Machine-learning estimates, not calculations

Crystal & Functional & Remark & Ideal work of separation [J/m²] \\
\hline
LaBi(100) grown on Mo₃Si(110) & estimated r2SCAN+rVV10 & - & 2.2 \\
ZrNi₃(0001) grown on InSb(110) & estimated r2SCAN+rVV10 & this method failed a lab check: work of separation & 2.2 \\
TaC(100) grown on KZnF₃(110) & estimated r2SCAN+rVV10 & this method failed a lab check: work of separation & 0.8 \\
Zn(0001) on Ta3N5(011) (pseudobrookite structure) & estimated r2SCAN+rVV10 & this method failed its lab check & 1 \\
CoPt(101) grown on VB(010) & estimated r2SCAN+rVV10 & - & 4.8 \\
Ti₅Se₄(110) grown on PtAl(100) & estimated r2SCAN+rVV10 & - & 1.5 \\
SrO(100) grown on MgSiAs₂(001) & estimated r2SCAN+rVV10 & - & 0.5 \\
SrMg₂N₂(0001) grown on Cu₂CdGeTe₄(001) & estimated r2SCAN+rVV10 & - & 0.9 \\
P6/mmm ZrB2(0001) on P-3m1 ZrS2(0001) & estimated r2SCAN+rVV10 & this method failed a lab check: work of separation & 2.5 \\
Pt₂Si₃(0001) grown on Ta(100) & estimated r2SCAN+rVV10 & - & 4.4 \\
ZnSe(111)A grown on AlAs(111)A & estimated r2SCAN+rVV10 & - & 1.1 \\
Fm-3m Ni(100) on Pm-3m HfIr3(110) & estimated r2SCAN+rVV10 & - & 4.6 \\
BaCu₂S₂(101) grown on MgAl₂Se₄(0001) & estimated r2SCAN+rVV10 & - & 0.3 \\
PrH₂(110) grown on Cs₂Se₃(010) & estimated r2SCAN+rVV10 & this method failed a lab check: work of separation & 0.9 \\
P-4m2 Si3Ge(210) [diamond structure (310)] on Fm-3m LiF(100) & estimated r2SCAN+rVV10 & - & 0.4 \\
HfSiO₄(100) grown on HfGeO₄(112) & estimated r2SCAN+rVV10 & - & 2.5 \\
cubic CuI(100) grown on Ba₂BiSbO₆(01-12) & estimated r2SCAN+rVV10 & - & 0.8 \\
V(100) grown on NbRuSb(100) & estimated r2SCAN+rVV10 & this method failed a lab check: work of separation & 3.4 \\
Ge₂ON₂(010) grown on Be₂C(111) & estimated r2SCAN+rVV10 & - & 2.3 \\
Pd₇Se₂(001) grown on Li(110) & estimated r2SCAN+rVV10 & - & 2.7 \\
Ir₂P(111) grown on LiF(100) & estimated r2SCAN+rVV10 & this method failed a lab check: work of separation & 0.3 \\
P6/mmm AlB2(0001) on P-3m1 Nd2O2Se(0001) & estimated r2SCAN+rVV10 & this method failed a lab check: work of separation & 1.3 \\
I4/mcm W2B(101) on R-3m Y2C(0001) & estimated r2SCAN+rVV10 & - & 3.1 \\
NbIr(101) grown on AuZn(110) & estimated r2SCAN+rVV10 & - & 3.3 \\
P4132 Mo3Al2C(110) on P213 RuSi(110) & estimated r2SCAN+rVV10 & this method failed a lab check: work of separation & 4.4 \\
LaScO₃(001) grown on cubic GaN(110) & estimated r2SCAN+rVV10 & - & 2.4 \\
SrCN₂(11-20) grown on SrZn₂P₂(10-11) & estimated r2SCAN+rVV10 & - & 0.7 \\
ScPt₃(110) grown on CuBr(110) & estimated r2SCAN+rVV10 & this method failed a lab check: work of separation & 1.7 \\
R-3m RbHoSe2(10-14) on R-3m RbDyO2(10-14) & estimated r2SCAN+rVV10 & - & 0.7 \\
Ta(100) grown on Ti₂O(01-11) & estimated r2SCAN+rVV10 & - & 3.4 \\
P63/mmc Ti3Al(10-10) on P-62m Pd2Si(11-21) & estimated r2SCAN+rVV10 & - & 3.9 \\
RhSi(111) grown on V₃Sb(111) & estimated r2SCAN+rVV10 & - & 5 \\